Estimates, from a fitted model

Columns: ML-estimated band gap [eV]; ML-estimated hardness [GPa]; ML-estimated incompressibility [GPa]
Pb<sub>0.9</sub>Sr<sub>0.1</sub>Se is 0.43 0.60 51
Cs3Na3SbAs is 0.79 1.00 17.1
Na<sub>2</sub>Sn<sub>1.8</sub>Si<sub>0.2</sub>Zn<sub>3</sub>S<sub>8</sub> is 2.75 2.27 31.4
CsZn5Cl11 is 5.88 0.87 15.4
Ce4InS9As is 1.98 3.19 57
CdClW<sub>0.05</sub>Br<sub>0.95</sub> is 4.50 0.52 21.8
BiCuOS0.3Se0.7 is 0.86 1.65 84
BaZnBiF (P4/nmm) is 0.56 2.12 44.9
Ba3SiSe5 is 2.88 2.21 35.9
Zn<sub>3</sub>Fe<sub>2</sub>Ag<sub>5</sub>P<sub>3</sub>S<sub>13</sub> is 2.19 2.80 61
SrMgZnN2 is 2.17 7.6 99
CuHgAsS<sub>3</sub> is 1.54 1.45 44.6
Cs<sub>9</sub>CeS<sub>6</sub> is 2.77 0.74 17.9
Zn0.9Mn0.1Al2O4 (Fd-3m) is 5.43 13.2 210
CaSc<sub>0.2</sub>Cr<sub>0.8</sub>O<sub>2</sub> is 1.93 8.2 128
Sr<sub>3</sub>Ho<sub>2</sub>Nb<sub>4</sub>H<sub>2</sub>O<sub>17</sub> is 3.89 6.4 120